Formula  Space group  Method  E_ads(H) from BEEF-vdW [eV]
orthorhombic Ti-Sc-Ga compound TiScGa (110) surface  Pnma  ML-BEEF-vdW, on RPBE's structures  -1.1